A fitted model's guesses for possibly hypothetical materials (not simulated directly)

We ran ML-r2SCAN on Cu2CaSe2 [Pnma] and found that its highest polar LO phonon frequency is 242 cm⁻¹.

We ran ML-HSE06 on InHgAsSe3 [Pmn21] and found that its predicted Eg (with SOC) is 1.33 eV.

We ran ML-r2SCAN on PbP2O6 [P42/mnm] and found that its Young modulus is 79 GPa.

When the AlGaN (Al content 68.75%)/Mg0.25Cd0.125Zn0.625O heterojunction, coherently strained to (0001)-oriented In0.125Ga0.875N is calculated with ML-HSE06 + SOC, the predicted bandgap of Al0.6875Ga0.3125N is 3.85 eV.